Formula; Symmetry; Case; Method; Remark; Result
Cu2RuO4; P2/m; -; ML-r2SCAN meta-GGA; -; bulk modulus B_0 113 GPa
amorphous Si64C29O7 at 3.112 g/cm³; -; -; ML-r2SCAN+rVV10; a learned potential made the glass; Young's modulus (Y) 244 GPa
Ga0.5Al0.5Sb/AlSb0.4375As0.5625 heterostructure grown on GaSb(110); -; -; ML-HSE06+SOC; this method failed a lab check; hole barrier from Al0.5Ga0.5Sb into AlAs0.5625Sb0.4375 0.4 eV
Na4CaMg2Ge2N6; P-1; (001) face; ML-r2SCAN meta-GGA; -; VBM depth below vacuum 2.4 eV
3C-Ag; -; Au as a dilute alloying solute; ML-r2SCAN meta-GGA; -; enthalpy of solution from the pure element -0.1 eV
Zr5O2N4I4; P-3m1; N vacancy migration, ion charge: -1, path: the easiest; ML-HSE06 on a learned potential's paths; -; diffusion barrier 1.5 eV
Tl2ReCl5F; I4mm; -; ML-HSE06 hybrid DFT; -; predicted electronic band gap 2.8 eV
TiFe4Si3; P4/mmm; -; ML-r2SCAN meta-GGA; -; effective mass of electrons 2.4 m_0